Formula & Functional & Remark & Electron barrier [eV] \\
\hline
NbRh–GaN(0001) interface & ML-r2SCAN with HSE06 band edges & this method failed a lab check & 0.85 \\
VPd$_{3}$–GaP(110) interface & ML-r2SCAN with HSE06 band edges & this method failed a lab check & 1.30 \\
Ni3B on 6H-SiC(000-1) & ML-r2SCAN with HSE06 band edges & this method failed a lab check & 1.07 \\
Pd$_{2}$Ge–AlN(10$\bar{1}$0) interface & ML-r2SCAN with HSE06 band edges & this method failed a lab check & 3.04 \\
PtSn$_{4}$–GaSb(100) interface & ML-r2SCAN with HSE06 band edges & this method failed a lab check & 0.40 \\
ErAs–diamond(111) interface & ML-r2SCAN with HSE06 band edges & this method failed a lab check; 4f levels left out & 3.99 \\
ReB2 on β-Ga2O3(001) & ML-r2SCAN with HSE06 band edges & this method failed a lab check & 0.16 \\
V$_{3}$Rh–BAs(001) interface & ML-r2SCAN with HSE06 band edges & this method failed a lab check & 1.20 \\
HfMo$_{2}$–InGaAs$_{2}$(001) interface & ML-r2SCAN with HSE06 band edges & this method failed a lab check & -0.11 \\
Zr3Si2 on InGaP2(110) & ML-r2SCAN with HSE06 band edges & this method failed a lab check & 0.79 \\
CaAl$_{2}$–BAs(001) interface & ML-r2SCAN with HSE06 band edges & this method failed a lab check & 1.13 \\
TaRu–Ge(100) interface & ML-r2SCAN with HSE06 band edges & this method failed a lab check & 0.59 \\
YS–AlGaN$_{2}$(000$\bar{1}$) interface & ML-r2SCAN with HSE06 band edges & this method failed a lab check & 1.36 \\
LuB$_{2}$–Si(100) interface & ML-r2SCAN with HSE06 band edges & this method failed a lab check & 0.30 \\
VB–AlP(110) interface & ML-r2SCAN with HSE06 band edges & this method failed a lab check & 0.67 \\
ScGe on c-BN(001) & ML-r2SCAN with HSE06 band edges & this method failed a lab check & 3.41 \\